Values estimated by a neural network for real and hypothetical materials (not simulated directly):

When CdNa2F4 (space group Pbam) is calculated with ML-DFT-r2SCAN, the ε∞ is 2.11. When AcRbSeS (space group R3m) is calculated with ML-r2SCAN+rVV10, the heat of formation is -2.14 eV per atom. When IGTO glass (In:Sn:Ga = 67:21:12) is calculated with ML-r2SCAN+rVV10 (remark: a learned potential made the glass), the ρ is 6.67 g/cm^3. We ran ML-r2SCAN+rVV10 on TaSnCu2Te5 (space group P1) and found that its plasma energy is 1.68 eV. When SnSc6GeSe12 (space group P2_1) (T = 300 K) is calculated with ML-DFT-r2SCAN, the phonon thermal conductivity of the isotopically pure crystal is 1.02 W/m-K. When the (010) facet of Ag3Mg5Ba2 (space group Ibam) is calculated with ML-RPBE, the DFT-RPBE adsorption energy E_ads of C is 3.05 eV. When the (100) facet of ZnBeSc2 (space group Fm-3m) is calculated with ML-DFT-r2SCAN, the γ_surf is 1.66 J/m2. When VTiCAs (space group P-3m1) is calculated with ML-DFT-r2SCAN, the bulk modulus B0 is 196 GPa. When the (120) facet of CsBCl3 (space group Pnnm) is calculated with ML-r2SCAN+rVV10, the γ_surf is 0.18 J/m2. We ran ML-DFT-r2SCAN on Al2NiSiO3N2 (space group P2_12_12_1) and found that its bulk modulus B0 is 192 GPa. We ran ML-DFT-r2SCAN on the (010) facet of NiHf6Ge2 (space group Cm) and found that its γ_surf is 2.02 J/m2. We ran ML-r2SCAN with HSE06 band edges on the Hf3Si2–AlN(000-1) interface (remark: this method failed a lab check) and found that its ΦBn is 2.38 eV. When Rb3Sr2CaP3 (space group P4/nmm) is calculated with ML-DFT-HSE06, the predicted band gap is 1.75 eV. We ran ML-DFT-r2SCAN on the (110) surface of Th2BePt3 (space group P4/mmm) and found that its WF is 3.24 eV. When a Sn vacancy defect in ZrSnO4 (space group Cmmm) is calculated with ML-DFT-HSE06 (remark: further charges may be stable), the (+/0) defect level above the top of the valence band is 1.25 eV. We ran ML-DFT-r2SCAN on crystalline TaZrC2 in contact with a-Al2O3, interfacial oxygen 2 nm⁻² (remark: a learned potential made the glass; this method failed a lab check) and found that its effective work function is 5.33 eV. When β-Al1.5Ga0.5O3/β-Al0.75Ga1.25O3 on β-Ga2O3(010) is calculated with an ML model of a dielectric-dependent hybrid with spin–orbit coupling (remark: this method failed a lab check), the valence band offset ΔEv (positive if lower in β-Al0.75Ga1.25O3) is -0.15 eV. We ran ML-r2SCAN with HSE06 band edges on the Re3B–Si(111) interface (remark: this method failed a lab check) and found that its ΦBn is 0.54 eV. We ran an ML model of the study of a defect (r2SCAN+rVV10, against HSE06's band edges, with one trapped carrier's self-interaction removed) on Zn at the Sc position in Bi3ScBa3 (space group Cmce) (remark: further charges may be stable) and found that its ΔHf of the defect at EF = E_VBM + Eg/2 in its most favorable growth limit is 0.49 eV. When the LaGaO3(120)–Bi(0001) interface is calculated with ML-r2SCAN+rVV10 (remark: this method failed a lab check), the work of separation is 0.38 J/m2. We ran ML-r2SCAN+U on the (100) facet of CoY2BaO5 (space group P2_1/c) (from the bulk band edges) and found that its E_vac − E_VBM is 3.73 eV. When EuCaCl5 (space group R3m) is calculated with ML-DFT-r2SCAN, the heat of formation is -2.46 eV per atom. When amorphous Nb69Ti27Ta4 oxide is calculated with ML-r2SCAN+rVV10 (remark: a learned potential made the glass), the ρ is 4.34 g/cm^3. When amorphous Si14S12Te52Ge22 is calculated with an ML model of a learned potential, the ρ is 4.44 g/cm^3.